Machine-learning estimates for known or invented materials.

When monoclinic Mg6GaAl2 [No. 15] is calculated with ML-r2SCAN, the shear elastic modulus is 21.2 GPa.
When the Sb–Si exchange defect in tetragonal Sc3SiSb [No. 139] (charge: 0) is calculated with ML-r2SCAN, the antisite pair formation energy (nearby sites) is 1.07 eV.
When the β-(AlxIn1−x)2O3 (x = 0.75)–β-Ga2O3 heterointerface on β-Al0.5In0.25Ga1.25O3(001) is calculated with an ML model of a dielectric-dependent hybrid + SOC (remark: this method failed a lab check), the ΔE_v (β-Al1.5In0.5O3 relative to β-Ga2O3) is -0.29 eV.
We ran ML-HSE06 on a (1 1 0) slab of cubic MgS [No. 225] (from the bulk band edges) and found that its VBM depth below vacuum is 6.04 eV.
When amorphous N62Si38 oxide is calculated with ML-r2SCAN+rVV10 (remark: a learned potential made the glass), the formation energy is -1.79 eV atom⁻¹.
We ran ML-r2SCAN on trigonal La8Y15Sc6Tl2Pd2 [No. 164] and found that its estimated electronic band gap is 0.00 eV.
When In2GaSnSe6 [C2/c] is calculated with ML-r2SCAN+rVV10, from the Fermi surface, the ⟨ω_p⟩ is 1.23 eV.
When (HfO2)0.675(La2O3)0.278(Sc2O3)0.046 glass is calculated with ML-r2SCAN+rVV10 (remark: a learned potential made the glass), the density ρ is 7.65 g cm⁻³.